# Output of a DFT surrogate for possibly hypothetical materials (not first-principles results)

We ran ML-r2SCAN on B-doped Al at 750 K and found that its Gibbs energy of GB segregation is -0.77 eV.

We ran ML-r2SCAN on Ta-doped Ru at 550 K and found that its Gibbs energy of GB segregation is -0.26 eV.